According to ML-DFT (r2SCAN), C4Rh2Pd (space group R-3m) has a mean interband ε2 from 800 to 2500 nm of 32.
According to ML-DFT (r2SCAN), AlSn₂Pt₄Ag (space group R3̄m, No. 166) has a mean interband ε2 from 800 to 2500 nm of 26.
At the ML-DFT (r2SCAN) level, NiCa₂As₈ (space group P4/mmm, No. 123) shows a mean interband ε2 from 800 to 2500 nm of 61.
At the ML-DFT (r2SCAN) level, Ti₁₅Fe₇AgGe₇Pd₃Ru₇ (space group P4/mmm, No. 123) shows a mean interband ε2 from 800 to 2500 nm of 33.
At the ML-DFT (r2SCAN) level, Ga₂RhSc (space group Cmcm, No. 63) shows a mean interband ε2 from 800 to 2500 nm of 28.
According to ML-DFT (r2SCAN), SnTi₂N (space group R3̄m, No. 166) has a mean interband ε2 from 800 to 2500 nm of 35.
At the ML-DFT (r2SCAN) level, Sn₂N (space group P4₂/mnm, No. 136) shows a mean interband ε2 from 800 to 2500 nm of 14.
According to ML-DFT (r2SCAN), ordered Co₅As₂.₅P₀.₅Pd₃ (space group P2₁2₁2₁, No. 19) has a mean interband ε2 from 800 to 2500 nm of 41.
According to ML-DFT (r2SCAN), Pt₅RhY₆ (space group P2/m, No. 10) has a mean interband ε2 from 800 to 2500 nm of 8.
At the ML-DFT (r2SCAN) level, Cd₈RhCa₂ (space group P4/mmm, No. 123) shows a mean interband ε2 from 800 to 2500 nm of 46.
At the ML-DFT (r2SCAN) level, ZrBe2 (space group P6/mmm) shows a mean interband ε2 from 800 to 2500 nm of 25.
At the ML-r²SCAN+rVV10 level, VHf₂Te₂ (space group I4/mmm, No. 139) shows a mean interband ε2 from 800 to 2500 nm of 13.